Machine-learning estimates, not calculations

Crystal	Symmetry	System	Theory	Remark	Result
Al2O3	R-3c	substitutional I on the O sublattice diffusing with a O vacancy with charge -1, corundum	estimated r2SCAN	-	diffusion barrier 5.15 eV
4H-SiC	P63mc	nearest-neighbor pair of a Ni_i interstitial and substitutional gallium on the carbon sublattice	ML-HSE06	-	binding energy (attraction positive) for Ga_C(0) + Ni_i(+1) → Ga_C–Ni_i(+1) 1.15 eV
monoclinic hafnia	P2$_{1}$/c, monoclinic	interstitial vanadium atom complexed with an indium atom occupying a hafnium lattice site	estimated HSE06	shallow levels aren't counted	donor level (+/0) above E$_{v}$ 3.56 eV